Estimated by a model fitted to DFT

HfB12(100) grown on La2Sn2O7(100)
functional: estimated r2SCAN+rVV10
remark: this method failed a lab check: work of separation
ideal work of separation (W_sep): 2.03 J m-2

ZnTe(100) grown on Na2PtO2(001)
functional: estimated r2SCAN+rVV10
ideal work of separation (W_sep): 0.65 J m-2

ZrS(001) grown on CaBr2(100)
functional: estimated r2SCAN+rVV10
remark: this method failed a lab check: work of separation
ideal work of separation (W_sep): 0.26 J m-2

Tl(0001) grown on Pb3O4(110)
functional: estimated r2SCAN+rVV10
remark: this method failed a lab check: work of separation
ideal work of separation (W_sep): 0.65 J m-2

Al(111) on YPO4(100) (zircon structure)
functional: estimated r2SCAN+rVV10
remark: this method failed a lab check: a work of adhesion's change between two substrates
separation work: 0.6 J m-2

Fm-3m NiSi2(110) on R-3m PtCoO2(01-12)
functional: estimated r2SCAN+rVV10
ideal work of separation (W_sep): 2.22 J m-2

Ga(010) coating on PtCoO2(01−12)
functional: estimated r2SCAN+rVV10
remark: this method has passed no lab check, and failed one on pairs that react
separation work: 2.26 J m-2

TiSi(001) grown on GaP(110)
functional: estimated r2SCAN+rVV10
remark: this method failed a lab check: work of separation
ideal work of separation (W_sep): 1.39 J m-2